According to ML-r²SCAN, an isolated In impurity in Pd (palladium) has a heat of solution from its element of -2.00 eV.
According to ML-r²SCAN, the (11-20) surface of NbZn2 (P63/mmc) has a work function of 4.47 eV.
At the ML-r2SCAN, quasi-harmonic to first order level, HfZrNi (Ima2) shows a mean linear thermal expansion at 300 K by r2SCAN of 8.8 10⁻⁶/K.
At the ML-HSE06 level, Bi5Cs5Mo3S4Se15 (C2, No. 5) shows a predicted band gap of 1.53 eV.